# Neural-network predictions (not first-principles results)

ML-r²SCAN predicts that N2TiV [R-3m] has an E_coh with spin-orbit coupling of 6.3 eV per atom.
ML-r²SCAN gives ordered K1.5Na0.5SiO3 [C2/m] an E_coh with spin-orbit coupling of 5.0 eV per atom.
ML-r²SCAN+rVV10 gives ordered Cs0.5K0.5I [C2] an E_coh with spin-orbit coupling of 2.7 eV per atom.
ML-r²SCAN gives PdPt2Sc3 [Cmmm] an E_coh with spin-orbit coupling of 5.6 eV per atom.
ML-r²SCAN predicts that HfPt32Te3 [I4/mmm] has an E_coh with spin-orbit coupling of 5.1 eV per atom.
ML-r²SCAN predicts that CaCoV [P2_1/m] has an E_coh with spin-orbit coupling of 3.8 eV per atom.
ML-r²SCAN predicts that Cu4IrPt7Rh16 [Pmmn] has an E_coh with spin-orbit coupling of 5.1 eV per atom.
ML-r²SCAN gives IrLaMgPd [F-43m] an E_coh with spin-orbit coupling of 4.6 eV per atom.
ML-r²SCAN gives Ca2Pr3Th3GeO6 [P1] an E_coh with spin-orbit coupling of 6.2 eV per atom.
ML-r²SCAN+rVV10 predicts that Br6Li2Os [P2_1/c] has an E_coh with spin-orbit coupling of 3.0 eV per atom.
ML-r²SCAN+rVV10 gives BaY2Te3 [P-3m1] an E_coh with spin-orbit coupling of 4.7 eV per atom.
ML-r²SCAN gives B2Ca3PdTa6 [Cmm2] an E_coh with spin-orbit coupling of 5.8 eV per atom.